Approximate values from a learned model for possibly hypothetical materials

NaCaAsO<sub>4</sub> (space group No. 11) was studied in ML-r2SCAN, where its electron effective mass equals 0.52 mₑ. Ca3Ir on amorphous HfO2 was studied in ML-r2SCAN (remark: a learned potential made the glass; this method failed a lab check), where its WF_eff equals 3.27 eV. Hf<sub>16</sub>Mn<sub>5</sub>In<sub>8</sub>Sn<sub>16</sub>Ru<sub>35</sub> (space group No. 12) was studied in ML-HSE06, where its predicted bandgap energy equals 0.00 eV. non-crystalline (HfO<sub>2</sub>)<sub>0.773</sub>(B<sub>2</sub>O<sub>3</sub>)<sub>0.172</sub>(Ta<sub>2</sub>O<sub>5</sub>)<sub>0.055</sub> was studied in ML-r2SCAN+rVV10 (remark: a learned potential made the glass), where its elastic modulus (E) equals 119 GPa. C10H8S4N6 (space group P-1) was studied in ML-r2SCAN+rVV10, where its effective mass of holes equals 4.6 mₑ. SiO<sub>2</sub>/HfO<sub>2</sub> (amorphous, oxide dipole layer with Y/P = 50/50) was studied in ML-r2SCAN (remark: a learned potential made the glass; this method failed a lab check; the HfO2 is largely crystalline), where its gate threshold voltage shift equals -0.328 V. Within ML-r2SCAN+rVV10, Ba<sub>9</sub>Sr<sub>6</sub>H<sub>15</sub>I<sub>5</sub>F<sub>10</sub> (space group No. 2) is found to have a formation energy per atom of -2.15 eV per atom. Bi3SiS2 (space group C2/c) was studied in ML-HSE06, where its predicted bandgap energy equals 0.00 eV. RbZr2(SbO4)3 (space group R-3c) was studied in ML-DD-RSH-CAM with spin-orbit coupling, where its predicted bandgap energy equals 7.21 eV. Within ML-r2SCAN+rVV10, cesium rubidium yttrium chloride (Cs<sub>2</sub>RbYCl<sub>6</sub>) (space group No. 14) is found to have an effective mass of holes of 13.3 mₑ. Po vacancy hopping in Sb<sub>2</sub>Po<sub>3</sub> (space group No. 166) (ion charge: -2, path: the easiest) was studied in ML-HSE06 on a learned potential's paths, where its E<sub>mig</sub> equals 0.73 eV. The H interstitial in barium praseodymium platinum oxide (BaPr<sub>2</sub>PtO<sub>5</sub>) (space group No. 127) (in the growth regime where the defect forms most readily) was studied in ML-r2SCAN with HSE06 band edges (remark: further charges may be stable), where its formation energy (E<sub>F</sub> = E<sub>g</sub>/2) equals 1.50 eV. Within ML-r2SCAN, a (10-10) slab of calcium bismuth oxide (Ca<sub>5</sub>Bi<sub>3</sub>O<sub>12</sub>) (space group No. 189) is found to have a surface energy per unit area of 0.79 J m⁻². monolayer GaTe on Co(0001) was studied in ML-r2SCAN+rVV10, where its unrelaxed interfacial cleavage energy equals 0.98 J m⁻². Within ML-r2SCAN, non-crystalline Al<sub>0.53</sub>Si<sub>0.47</sub>O<sub>0.9</sub>N<sub>0.55</sub> (remark: a learned potential made the glass) is found to have a total dielectric constant (electronic + ionic) of 8.0. NiSi<sub>2</sub>(110)/ML ZrNCl was studied in ML-r2SCAN+rVV10 with HSE06 band edges (remark: this method failed a lab check), where its n-type Schottky barrier height equals 0.27 eV. Within ML-r2SCAN+rVV10 with HSE06 band edges, Pm-3m ZrRu(100) on R3m GeTe(11-20) (remark: this method failed a lab check) is found to have an n-type Schottky barrier height of 0.58 eV. Within ML-r2SCAN, a (112) slab of yttrium aluminum germanide (YAlGe) (space group No. 62) is found to have a work function Φ of 3.96 eV. Within ML-r2SCAN, a (111) slab of lithium zirconium selenide (LiZrSe<sub>2</sub>) (space group No. 227) is found to have a surface energy per unit area of 0.53 J m⁻². Within ML-r2SCAN, lead tungsten oxide (PbW<sub>6</sub>O<sub>12</sub>) (space group No. 35) (temperature: 300) is found to have an average lattice thermal conductivity κ<sub>L</sub> at 300 K without isotope scattering (Boltzmann transport equation, r2SCAN) of 4.0 W/m-K. Ra<sub>5</sub>Ge<sub>5</sub>H<sub>8</sub> (space group No. 2) was studied in ML-r2SCAN+rVV10, where its bulk modulus B<sub>0</sub> equals 27.6 GPa. Ba3V2S8 (space group C2/c) was studied in ML-G0W0 with spin-orbit coupling, where its predicted bandgap energy equals 2.51 eV. Within ML-r2SCAN+U, MnTiVSe4 (space group Cm) (remark: without LO-TO splitting) is found to have a highest-frequency Γ mode without LO–TO splitting of 296 cm^-1. Within ML-r2SCAN, Y12Co5In (space group Immm) is found to have a formation energy per atom of -0.16 eV per atom.